1. film of Pd(001) on TiO2-terminated BaTiO3(001): ML-r²SCAN+rVV10 with HSE06 band edges Schottky barrier height for electrons 0.46 eV
2. film of Os(0001) on K-terminated KMgF3(001): ML-r²SCAN+rVV10 with HSE06 band edges Schottky barrier height for electrons 6.05 eV
3. film of Sn(100) on YF3(111): ML-r²SCAN+rVV10 with HSE06 band edges Schottky barrier height for electrons 4.22 eV
4. film of Al(001) on MgTiO3(10−14): ML-r²SCAN+rVV10 with HSE06 band edges Schottky barrier height for electrons 0.73 eV
5. film of Pd(111) on Li2CO3(001): ML-r²SCAN+rVV10 with HSE06 band edges Schottky barrier height for electrons 4.56 eV
6. film of Al3Sc(111) on YAlO3(100): ML-r²SCAN+rVV10 with HSE06 band edges Schottky barrier height for electrons 2.81 eV
7. film of Al(111) on Ta3N5(110): ML-r²SCAN+rVV10 with HSE06 band edges Schottky barrier height for electrons 0.25 eV
8. film of Ca(111) on β-gallia-structured Ga2O3(100): ML-r²SCAN+rVV10 with HSE06 band edges Schottky barrier height for electrons -0.18 eV
9. Cr(110) on BaF2(111) (fluorite structure): ML-r²SCAN+rVV10 with HSE06 band edges Schottky barrier height for electrons 2.44 eV
10. film of Pb(001) on MgF2(110): ML-r²SCAN+rVV10 with HSE06 band edges Schottky barrier height for electrons 2.34 eV
11. film of Pb(001) on Zr-terminated SrZrO3(010): ML-r²SCAN+rVV10 with HSE06 band edges Schottky barrier height for electrons 1.96 eV
12. film of Pd(111) on BaSO4(100): ML-r²SCAN+rVV10 with HSE06 band edges Schottky barrier height for electrons 3.97 eV
13. Os(0001) on Ga2O3(0001) (corundum structure): ML-r²SCAN+rVV10 with HSE06 band edges Schottky barrier height for electrons 1.99 eV
14. Fe(110) on Li3PO4(010) (lithiophosphate structure): ML-r²SCAN+rVV10 with HSE06 band edges Schottky barrier height for electrons 3.86 eV
15. V(110) on BaO-ended BaSnO3(001) (cubic perovskite structure): ML-r²SCAN+rVV10 with HSE06 band edges Schottky barrier height for electrons -0.74 eV
16. film of Y(0001) on SrHfO3(001): ML-r²SCAN+rVV10 with HSE06 band edges Schottky barrier height for electrons 0.88 eV